Li2Fe4Pd9Pt2Au4 (Cmm2); ML-r2SCAN meta-GGA; bulk over shear modulus 3.18
AgPt2Br4F5 (Cmmm); ML-HSE06 hybrid DFT; predicted least direct gap with spin-orbit coupling 1.74 eV
Sr9La9Ir28 (P4_2); ML-r2SCAN meta-GGA; log moment slope with log volume 3.46
Ba4BiAs7Pt4O32 (P2); ML-r2SCAN meta-GGA; mean phonon frequency 380 cm-1
HfAlPt4Si2 (Amm2); ML-r2SCAN meta-GGA; universal anisotropy index 0.46
ScPd2Y4 (P4/mmm); ML-r2SCAN meta-GGA; reflectance (550 nm) 49.4 %
Ti3Fe3In3Ga2Ge (Imm2); ML-r2SCAN meta-GGA; size of the spin polarisation at Fermi level 0.4 %
LiAsTeO6 (R3); ML-r2SCAN+rVV10; net magnetic moment 0.000 μB/atom
film of orthorhombic Cs2P3(111) on trigonal AgScSe2(10-12); ML-r2SCAN+rVV10; interface dipole -2.20 eV
RhMgZn6 (Amm2); ML-r2SCAN meta-GGA; universal anisotropy index 1.11
Tm2CdTe4 (Fd-3m); ML-r2SCAN meta-GGA; ionic permittivity 6.4
YV3N6 (P1); ML-r2SCANh; net magnetic moment 0.000 μB/atom
Na8Be4Si3CS16 (C2/c); ML-r2SCAN+rVV10; cohesive energy 4.04 eV/atom
MgCa3O4(010) (Cm); ML-r2SCAN meta-GGA; tensile surface stress averaged over directions 0.41 N/m
Ag2CaTe2O8 (P-1), at 300 K; ML-r2SCAN+U; isochoric heat capacity 2.26 MJ/(m³ K)
SrLaCuTeS2 (P2_1/m); ML-r2SCAN+rVV10 and r2SCAN; highest polar longitudinal frequency 293 cm-1
TiV5Ru4 (P-62m); ML-r2SCAN meta-GGA; mean interband ε2 from 800 to 2500 nm 48.1
ordered CdTe0.75Se0.25 (Pmn2_1), tellurium antisite on the cadmium site, in the growth that favours it most; ML-r2SCAN+rVV10 with HSE06 band edges (remark: further charges may be stable); formation energy with Fermi level at valence band top (charge 0) 1.47 eV
RaSr2Y6O12 (P-6); ML-HSE06 hybrid DFT; predicted band gap with spin-orbit coupling 4.64 eV
CoHfF6 (R-3); ML-r2SCAN+U and HSE06; strongest infrared line's intensity 1185 km/mol
Sc5Zn2Sn (I4/mcm); ML-r2SCAN meta-GGA; resistivity times mean free path 31.9 ×10⁻¹⁶ Ω m²
film of cubic TaC(100) on rock-salt NdTe(100); ML-r2SCAN+rVV10; contact potential 0.57 eV
Cs2SrO2 (P-1); ML-r2SCAN+rVV10; hydrostatic bulk modulus 25 GPa
NaK3(NH2)4 (I-4); ML-HSE06 hybrid DFT; electronic polarisability 15.1 Å³ per formula unit
BaB2Te4 (P4/nbm); ML-r2SCAN+rVV10; electron mass (in the ab plane) 0.42 m_e
Mo4Pt (Fmmm); ML-r2SCAN meta-GGA; Young's modulus 300 GPa
Hf2Ga4SnF16 (R3m); ML-r2SCAN meta-GGA; minimum lattice thermal conductivity 0.592 W/(m K)
YRh2In (P6_3/mmc); ML-r2SCAN meta-GGA; interband ε2 (1.25 eV) 32.3
La7ZnP2 (P4/mbm); ML-r2SCAN meta-GGA; states at Fermi level 0.96 per eV per atom
KSc(NH2)4 (C2/c); ML-HSE06 hybrid DFT; reflectance below the gap 0.0582
V3Se4 (P63/m); ML-r2SCAN meta-GGA; mean phonon frequency 178 cm-1
InHgC6I2F7 (Cm); ML-r2SCAN+rVV10 and r2SCAN; largest shear thickness coupling k2 5.1 %